* Au(111) on ThO2(110) (fluorite structure): ML-r²SCAN+rVV10 with HSE06 band edges Schottky barrier to the conduction band 4.31 eV
* LuCo (No. 3): ML-r²SCAN predicted band gap Eg 0.00 eV
* In0.375Al0.625As/In0.5Al0.3125Ga0.1875As on InP(001): ML-HSE06+SOC (remark: this method failed a lab check) valence band offset ΔEv (positive if lower in In0.5Al0.3125Ga0.1875As) -0.12 eV
* SrAu2(SO4)4 (No. 12): ML-r²SCAN mh 7.3 mₑ
* Mn2Zn2CoAg2F14 (No. 3): ML-r²SCAN+U mh 7.4 mₑ
* non-crystalline 74HfO2-26MgO (mol%): ML-r²SCAN+rVV10 (remark: a learned potential made the glass) gravimetric density 8.37 g cm⁻³
* KGaMo2O8 (No. 164): ML-r²SCAN mh 3.09 mₑ
* ZrRu(100) (Pm-3m)/CdSe(110) (F-43m): ML-r²SCAN+rVV10 with HSE06 band edges (remark: this method failed a lab check) Schottky barrier to the conduction band -0.17 eV
* non-crystalline 75ZnO·19.4In2O3·5.6Ga2O3: ML-r²SCAN+rVV10 (remark: a learned potential made the glass) E-modulus 98 GPa
* Zr3Ba on amorphous HfSiO4: ML-r²SCAN (remark: a learned potential made the glass; this method failed a lab check) EWF 3.61 eV
* RhPb2 on Si(110), with segregated In: ML-r²SCAN specific interfacial energy 0.21 J/m2
* Ba9YGa2Ir2 (No. 191), (0001) facet: ML-r²SCAN+rVV10 work function φ 2.43 eV
* TaRhIrIn (I-4m2): ML-r²SCAN predicted band gap Eg 0.00 eV
* amorphous Mo51Hf41La8 oxide: ML-r²SCAN+rVV10 (remark: a learned potential made the glass) E-modulus 69 GPa
* CeHf3O8 (No. 1): ML-HSE06 predicted band gap Eg 3.56 eV
* In0.5Ga0.5P/In0.5625Al0.4375P on InP(001): ML-HSE06+SOC (remark: this method failed a lab check) valence band offset ΔEv (positive if lower in In0.5625Al0.4375P) 0.26 eV
* CsNaMnCl4 (P21/m): ML-r²SCAN+U+rVV10 conduction-band effective mass 0.60 mₑ
* Ca5La2TeO11 (I-4): ML-r²SCAN low-frequency dielectric constant 18.7
* ordered GeSe0.875S0.125 (No. 9): ML-HSE06 predicted band gap Eg 1.37 eV
* SiZnBON glass (32.1 at.% Si, 9.6 at.% Zn, 4.1 at.% B, 2.7 at.% O and 51.5 at.% N): ML-r²SCAN+rVV10 (remark: a learned potential made the glass) per-atom formation energy -1.03 eV atom⁻¹
* V(110) bonded to N-terminated Ta2N(−12−11) (ε-Fe2N structure): ML-r²SCAN+rVV10 (remark: this method failed a lab check) work of separation (WoS) 4.69 J/m2
* Rh3Ga2Y (No. 191), (0001) facet: ML-RPBE CO adsorption energy using the revised PBE functional of Hammer, Hansen and Nørskov -1.71 eV
* ZrAlPd5Pt (No. 109): ML-r²SCAN plasma frequency 3.79 eV
* CsGa(NH2)4 (No. 85), (100) facet, from the bulk band edges: ML-HSE06 IP 5.07 eV
* Eu2Pb (No. 62): ML-HSE06 predicted band gap Eg 0.00 eV
* non-crystalline Si0.54Y0.37La0.09O1.309N0.307: an ML model of a learned potential specific mass 4.04 g cm⁻³
* non-crystalline 64.8SiO2-11.7P2O5-23.5MgO (mol%): ML-r²SCAN+rVV10 (remark: a learned potential made the glass) E-modulus 66 GPa
* LaNiSi2 (No. 63): ML-r²SCAN heat of formation -0.83 eV atom⁻¹
* Sr2Lu2MnAg2Te6S (P21/m): ML-HSE06 ε_inf 7.96
* amorphous As67Y33 oxynitride with 35% N: ML-r²SCAN (remark: a learned potential made the glass) ΔE_form -1.91 eV atom⁻¹
* I4/mmm Gd2BiO2(001) on Pmn21 Cu2MgSiSe4(110): ML-r²SCAN+rVV10 with HSE06 band edges (remark: this method failed a lab check; 4f levels left out) Schottky barrier to the conduction band 0.62 eV
* PrGdCuSiO6 (No. 7): ML-r²SCAN+U (remark: without LO-TO splitting) top zone-centre optical mode 856 1/cm